# A fitted model's guesses for real and hypothetical materials (not calculations)

RbAlO2 [Cmc21, no. 36] by ML-r2SCAN+U -> estimated band gap E_g 4.46 eV